Machine-learning estimates, not calculations

Compound; Space group; Case; Functional; Remark; Result
Si2N2O; Cmc21; B(Si)–Mo(Si) center; ML-predicted HSE06; -; binding energy (positive if they attract) (B_Si(-1) + Mo_Si(+2) → B_Si–Mo_Si(+1)) 1.83 eV
3C-SiC; -; Cl(C)–F(C) center; ML-predicted HSE06; -; binding energy (positive if they attract) (Cl_C(+1) + F_C(+1) + e⁻ → Cl_C–F_C(+1)) 0.99 eV
monoclinic ZrO2; -; interstitial tin (Sn(i)) diffusion, doubly positive; estimated r2SCAN; -; migration barrier 2.4 eV
2H-MoS2; -; Ge(Mo)–P(S) center; estimated HSE06; -; binding energy (positive if they attract) (Ge_Mo(-1) + P_S(-1) → Ge_Mo–P_S(-2)) -0.19 eV
wurtzite AlN; P63mc; Ge on Al's site next to interstitial vanadium (V, which isn't a vacancy); ML-estimated HSE06; -; binding energy (positive if they attract) (Ge_Al(+1) + vanadium_i(0) → Ge_Al–vanadium_i(+1)) 0.55 eV
AlAs; -; C(As)–N(i) center; surrogate HSE06; -; binding energy (positive if they attract) (Fermi level at mid-gap) 0.5 eV
zincblende ZnS; -; diffusion of zinc-site lanthanum via zinc vacancies, singly negative; ML-r2SCAN; -; migration barrier 1.75 eV
HfZrO4; Pc; Al on Hf's site next to Fe on Hf's site, an ordered alloy; ML-estimated HSE06; shallow levels aren't counted; transition level above valence band (0/-1) 1.17 eV
α-Al2O3; R-3c; C on O's site next to interstitial Na; ML-predicted HSE06; shallow levels aren't counted; transition level below conduction band (+1/0) 4.93 eV
BeO; P63mc; Cl migration by the vacancy mechanism, wurtzite, on O's site, paired with a vacancy of O, charge +1; estimated r2SCAN; -; migration barrier 5.67 eV
hexagonal La2O3; P-3m1; C on La's site next to Na on La's site; ML-predicted HSE06; -; binding energy (positive if they attract) (C_La(-3) + Na_La(-2) → C_La–Na_La(-5)) -0.36 eV
rhombohedral LaAlO3; R-3c; Se on O's site next to interstitial Co; ML-HSE06; -; binding energy (positive if they attract) (between neutral defects) 0.38 eV